Estimates, from a fitted model

For each compound: ML-estimated Debye temperature [kelvin]; ML-estimated bulk modulus [GPa]
GeFe$_{1.41}$Au$_{0.59}$B$_{2}$: 431 190
Sn$_{2}$In$_{2}$Ba: 176 39
Ba0.92Co4Ge5.2Sn6.8: 302 90
PtGa$_{3}$Sr: 255 80
YSbS$_{4}$: 259 47
TlPd$_{5}$P: 266 150
Fe$_{0.9}$Rh$_{1.1}$: 355 200
PdV3Se10: 183 29
CaAl2Ir3: 341 180
PtGa$_{12}$Ho$_{4}$: 319 90
ZnSnS2: 246 40
Bi$_{14}$Ba$_{3}$: 114 37
SrGe$_{2}$Ru$_{2}$: 290 80
TaTe (Pbam): 179 51
V$_{0.19}$Nb$_{0.81}$ (Im-3m): 276 160
NCl3: 160 6.8
CaGe$_{3}$Pt: 263 90
Ba$_{0.52}$Sr$_{0.48}$Pb$_{3}$: 128 35
ZrPdHf: 251 130
Ba$_{0.94}$Ag$_{0.06}$PS$_{3}$: 220 29
CoLu$_{6}$Sb$_{2}$: 210 70
GaPt2SbZr2: 310 150
Mn$_{0.94}$Co$_{0.06}$: 437 130
RuNi10Ga3 (P-3m1): 403 190
TiGaTm: 309 80
PtSrP: 259 100
Ti$_{0.93}$Pt$_{0.07}$O$_{2}$: 658 210
NbSe$_{4}$Au$_{3}$: 164 33
Rb2SeW2P2O14: 311 49
CoIn$_{5}$Tb: 255 76
TaZn$_{2}$Li$_{3}$O$_{6}$: 465 120
Ni$_{0.9}$Pd$_{0.1}$: 429 190